Estimates, from a fitted model

For each compound: ML-estimated Debye temperature [K]; ML-estimated highest optical phonon frequency [cm⁻¹]; ML-estimated volume per atom [Å³/atom]; ML-estimated elastic modulus E [GPa]; ML-estimated thermal conductivity [W m⁻¹ K⁻¹]
Sb7S3, 210 250 27 50 1.17
Ge2ClF9, 200 870 16.0 19 1.28
Sn₀.₁₄Sb₁.₈₆Pt, 260 200 23 140 3.41
Li-Sn-V compound LiSn₂V₂, 360 380 17.4 140 3.93
Y-Pd-In compound YPdIn, 220 190 22 80 13.1
Nb-Ta compound Nb₀.₉Ta₀.₁, 260 220 18.1 100 40.3
SrRhC, 280 1100 19.2 90 4.58
LuAsCu₄, 270 250 14.6 110 26.7
Zr-Ag compound ZrAg₂, 270 190 18.5 120 31.7
Mn₂.₉₅Ga₀.₆₂Si₀.₃₈ (manganese gallium silicide), 420 350 13.1 180 6.1
CsHoSe₂ (cesium holmium selenide), 200 180 32 58 1.64
Mg₂Si₂SbIr₅ [P4/mbm], 300 450 14.8 220 25.9
I₂GaPt, 120 260 30 27 1.93
LuTaGe₀.₇Cu₀.₃ [P4/nmm], 260 240 19.5 160 7.9
Sr2YTiO6, 500 780 13.5 210 3.40
PdO₃ (palladium oxide), 370 800 11.3 110 12.9
Ti-Al-Ga compound Ti₃Al₀.₄Ga₀.₆, 460 330 16.7 150 7.0
GeB5H11N3 [P2/c], 350 2900 9.8 23 2.81
ZrP1.7S0.3, 480 430 17.2 190 7.8
SrTlCu4, 230 220 17.5 77 34.1
Mn3.6Sn0.4, 380 290 13.7 160 5.3
Ag₃Sb₄Tl₃ [I4̄3d], 150 160 26 43 1.09
O₂Si₀.₉Ge₀.₁, 550 1200 12.8 90 4.06
Hf-Zn-Rh compound Hf₅Zn₄Rh₂, 240 240 17.5 140 13.3
Al₀.₁Ga₁.₉O₃ (aluminum gallium oxide), 570 780 10.4 220 8.0
Rb₀.₉₄H₀.₀₆ (rubidium hydride), 61 240 81 2.3 37.7
KNi₂As₂ (potassium nickel arsenide), 210 280 19.9 49 12.2
ZnCr₃N (zinc chromium nitride) [Pm3̄m], 550 630 11.5 300 13.1
NaAl₀.₉₈SiGa₀.₀₂ [P4/nmm], 380 400 21 54 4.06
As₂Ca₂Cr₃O₂, 340 510 15.3 130 3.51
In-Hg compound InHg₂ [Fd3̄m], 91 110 24 20 27.7
Zr3Os7, 330 290 16.4 300 11.2